However they are worded, all statements below give machine-learned estimates of the named method's results, not calculations or measurements. Some random noise has been added.

For Os(0001) bonded to ZrO2(101) (tetragonal zirconia structure) with Si at a coverage of 3/4 ML in between (remark: not checked against measurements), the interfacial work of separation at the ML-estimated r2SCAN level of theory is 1.40 J/m2.
The ML-estimated r2SCAN energy of segregation (dopant at the optimal interface site minus dopant in the semiconductor) for the Cl_i defect where NiSi2 (fluorite type) meets Si(110) (remark: an idealized interface) is -1.8 eV.
Turning to substitutional Fe on the Hf site in the first coordination shell of an interstitial B atom in Hf0.5Zr0.5O2 in hafnia's polar orthorhombic form, with Hf and Zr in alternate (001) planes, the ML-estimated HSE06 binding energy (neutral pair relative to its separate neutral parts, positive if bound) amounts to 6.59 eV.
If ML-estimated HSE06 is used for Li at an interstitial site added to a complex of one vacancy and three Bi on adjoining lattice sites in silicon (remark: all defects neutral), the resulting stepwise interstitial binding energy is 1.0 eV.
[ML-estimated r2SCAN+rVV10] The relaxed work of separation (cost per unit area of detaching the film, with the impurity on the more favourable face) for the Re(0001)-on-CrB-type VB(111) interface carrying 1.3e15 atoms/cm² of Cl (remark: this method has passed no lab check, and failed one on pairs that react) is 2.5 J/m2.
The ML-estimated HSE06 number for the total binding energy (fully separated minus clustered, neutral charge states throughout) of a monovacancy with one Bi and two P substituted in its first shell in Ge is 4.8 eV.
At the ML-estimated HSE06 level, the association energy (energy released on pairing, with all species neutral) for the 1NN complex of the Hf interstitial with the Ge vacancy in SiGe, ordered as zinc blende (the real alloy is random) is about 2.95 eV.
We report the ML-estimated HSE06 interstitial trapping energy (energy before capture minus energy after, neutral charge states throughout) for the vacancy-dopant cluster Si3V in Ge with an interstitial Li atom attached as about 1.4 eV.
Checked the ML-estimated r2SCAN relaxed interfacial work of separation for In(101)/TiSi-ended Mn5Si3-type Ti5Si3(10-11) with H at an areal density of 7.4 nm^-2 between film and substrate (remark: not checked against measurements) and got 1.0 J/m².
We report the ML-estimated HSE06 pairwise binding energy for Li at an interstitial site and the W_i defect side by side in Ge (Fd-3m) (remark: all defects neutral) as 0.60 eV.
Entry for the Zr_Ge substitutional defect adjacent to a single Ru atom replacing Ge in germanium: ML-estimated HSE06 neutral-pair binding energy = about 1.08 eV.
